Crystal	Space group	System	Functional	Remark	Result
LiZnSn	F-43m, #216	(110) face	ML-r2SCAN+rVV10	-	E_vac − EF 4.22 eV
Rb4SrNpPaS7	P2_1, #4	-	ML-r2SCAN+rVV10	-	bulk modulus K 36.5 GPa
MgZnSe2	I-42d	(102) surface, from the bulk band edges	ML-r2SCAN	-	ionisation energy 6.26 eV
Nb4C2SbAs	P-6m2, #187	-	ML-r2SCAN	-	predicted energy band gap 0.00 eV
P4/nmm ThOSe(001) on P63mc AlN(11-20)	-	-	ML-r2SCAN+rVV10 with HSE06 band edges	-	VBO (ThOSe − AlN) 0.68 eV
CaPtAs	P6_3/mmc, #194	(10-10) face	ML-r2SCAN	-	γ_surf 1.11 J m-2
amorphous La0.72Hf0.23Zr0.05O0.84N0.54	-	-	ML-r2SCAN	a learned potential made the glass	total dielectric constant (electronic + ionic) 26.6
amorphous SiO2/HfO2 gate stack with NdO_x dipole layer	-	-	ML-r2SCAN	a learned potential made the glass; this method failed a lab check; the HfO2 is largely crystalline	ΔVT -0.574 V
Sr4Te3Se	P2/c	-	ML-r2SCAN+rVV10	-	ΔEf -2.12 eV/atom
Sr2CoTeO6	P2_1/c, #14	-	ML-r2SCAN+U and HSE06	-	εs 14.4
Al2Ga2CoCuO8	C2/m	at 300 K	ML-r2SCAN+U	-	κL (isotopically pure) 21.0 W m-1 K-1
RhRu2Al3	P4/mmm, #123	-	ML-r2SCAN	-	shear modulus 121 GPa